compound & space group & system & theory & remark & result \\
\hline
amorphous Al55Ta34Si11 oxide & - & - & an ML model of a learned potential & - & density ρ 4.68 g/cm³ \\
monoclinic lutetium tantalate & P2/c & O vacancy diffusion, ion charge: -2, path: the easiest & ML-r2SCAN on a learned potential's paths & - & activation energy for migration 0.94 eV \\
amorphous Pb66Zn24B10 oxide & - & - & ML-r²SCAN & a learned potential made the glass & zero-frequency dielectric constant 17.9 \\
hexagonal indium antimonide & P6$_3$mc & N atom occupying a Sb lattice site & ML-HSE06 & further charges may be stable & charge-state transition level (0/−1) referenced to the VBM 0.63 eV \\
Ta(110) on Ta2O5(111) (B-type pentoxide structure) & - & - & ML-r2SCAN+rVV10 & this method failed a lab check & W$_{sep}$ 2.36 J/m2 \\
orthorhombic LaInNi$_2$ & Pmma & - & ML-PBEsol & - & modulus of rigidity 31.3 GPa \\
cubic SrOs$_2$ & Fd-3m & - & ML-r2SCAN+rVV10 & - & predicted bandgap 0.00 eV \\
trigonal BaMgZn$_2$Al$_2$ & P-3m1 & - & ML-r²SCAN & - & modulus of rigidity 33.5 GPa \\
Cr & Im-3m & dilute Mo solute & ML-r²SCAN & - & dissolution energy from the elemental solute 0.59 eV \\
triclinic C$_{18}$H$_{15}$Cl$_3$O$_2$ & P-1 & - & ML-HSE06 & - & predicted bandgap 3.91 eV \\
zincblende strontium sulfide & - & La atom occupying a Sr lattice site, at the defect's most favorable μ limit & ML-r2SCAN with HSE06 band edges & further charges may be stable & defect formation energy with E$_F$ halfway between the VBM and CBM -0.41 eV \\
Sr2Mo2O5 & I4/mmm & neutral Mo vacancy, Mo-rich & ML-r2SCAN+U & - & ΔE$_f$ 1.01 eV \\
monoclinic Fe$_7$Ag & P2/m & - & ML-r²SCAN & - & incompressibility 158 GPa \\
1L WSe$_2$ with an amorphous Si$_{0.9}$Lu$_{0.1}$O$_{1.95}$ overlayer & - & - & ML-r2SCAN with hybrid band edges & a learned potential made the glass; this method failed a lab check & conduction band offset (CBO, Si$_{0.9}$Lu$_{0.1}$O$_{1.95}$ relative to WSe$_2$) 2.09 eV \\
tetragonal ordered Ga$_{0.5}$Al$_{0.5}$Sb & P-4m2 & Si atom occupying an Al lattice site & ML-DD-RSH-CAM & further charges may be stable & charge-state transition level (+1/0) referenced to the VBM 1.18 eV \\
amorphous Hf47Zr32Ca14Al7 oxynitride with 33% N & - & - & ML-r2SCAN with HSE06's shift & a learned potential made the glass; this method failed a lab check & predicted optical band gap (Tauc) 3.51 eV \\
non-crystalline Te-Se-Si-Ga (10 at.% Se, 7 at.% Si and 6 at.% Ga, balance Te) & - & - & ML-r2SCAN+D3 & a learned potential made the glass & ΔE$_{form}$ 0.00 eV/atom \\
rhombohedral NiCo$_4$VS$_8$ & R3m & Co–V exchange defect, charge: 0 & ML-r²SCAN & - & site-exchange energy for two neighboring atoms 0.08 eV \\
trigonal silica & P3$_1$21 & P atom occupying a Si lattice site & ML-r2SCAN with HSE06 band edges & further charges may be stable & charge-state transition level (0/−1) referenced to the VBM 6.27 eV \\
In0.4375Ga0.5625As0.0625P0.9375/GaAs0.625Sb0.375 on GaAs(110) & - & - & ML-HSE06 + spin-orbit coupling & this method failed a lab check & VBO (In$_{0.4375}$Ga$_{0.5625}$As$_{0.0625}$P$_{0.9375}$ relative to GaAs$_{0.625}$Sb$_{0.375}$) -0.98 eV \\
kilchoanite (tricalcium disilicate) & - & - & ML-HSE06 & - & predicted bandgap 6.19 eV \\
Cu2MoO5 & C2/c & - & ML-PBE0 & - & electronic part of the relative permittivity (ε$_{el}$) 4.38 \\
Cu$_3$Au(111)/B-ended aluminium diboride-type ScB$_2$(0001) interface & - & - & ML-r2SCAN+rVV10 & this method failed a lab check & W$_{sep}$ 3.75 J/m2 \\
trigonal Ba$_2$GaSb$_2$(0001) surface & P3 & - & ML-r2SCAN+rVV10 & - & surface energy σ 0.57 J/m2 \\